Approximate values: calculated results with some random noise added.

Q: What is the approximate r2SCAN migration barrier (along [0 0 1]) for Ta migration by the interstitial mechanism in HfSiO4 (I41/amd, zircon-type, charge +5)? A: 1.2 eV.
The table lists the approximate r2SCAN transition level above valence band (+1/0) for H(i) in cuprite Cu2O as 0.6 eV.
With exchange and correlation described by approximate r2SCAN (Ansatz, unrelaxed), the shift of the electron barrier for an amorphous Ti0.50(Si,Ge)0.50 contact to Si0.5Ge0.5 with As replacing Ge at film site 3 (neighbors: 1 Ti + 3 Si, sample 7) is -0.1 eV.
With approximate r2SCAN, the lowest energy found relative to the nearest pair (charge +1, 3.23 Å apart) for In on Ga's site next to S on N's site in wurtzite GaN (P63mc) is about -0.6 eV.
The transition level below conduction band (-1/-2) that approximate HSE06 assigns to the S(O)-Vac(O) associate in alpha-quartz SiO2 (P3221) (remark: S_O–v_O(-2) has rearranged away from the named sites; the host may rearrange around S_O–v_O(-2)) is -0.16 eV.
